Estimates, from a fitted model

# ML-estimated incompressibility [GPa]; ML-estimated melting point T_m [kelvins]; ML-estimated Debye temperature [kelvins]; ML-estimated average atomic volume [Å³ per atom]
Al₀.₈Co₂.₅₂₈Ni₃.₇₉₂W₀.₈₈, 220 1495 444 11.46
C₃O₈, 7.4 210 232 13.84
Ir₂Ca₃Ge₄, 80 1550 273 20.8
Sr₄MgS₆ (R-3c), 54 1749 305 24.8
Rb₂MgC₂O₆ (R-3), 50 1018 359 13.40
Cu₂AlHf, 140 1562 313 14.70
FeIO, 35 1122 211 21.1
NiTi₂P, 160 1946 499 13.78
GaSiMo, 170 1703 518 14.45
P₀.₅₈Mo₀.₄₂O₂, 75 1178 456 12.33
TlBrO₃, 26 598 176 17.31
MnNiV4O8, 170 1857 493 10.65
iron(I) chloride (FeCl), 33 855 215 19.20
HfP, 160 2583 347 17.66
La₄V₆O₂₁, 90 1474 367 13.74
As₀.₉₈Sb₀.₀₂, 40 837 269 22.2